Within ML-DFT (r2SCAN), NaZr2(VO4)3 (R-3c) (remark: without LO-TO splitting) is found to have a top zone-centre optical mode of 1014 cm-1.
monoclinic Mg2GeO4 (P2_1/c) was studied in ML-DFT (r2SCAN) (remark: without LO-TO splitting), where its top zone-centre optical mode equals 840 cm-1.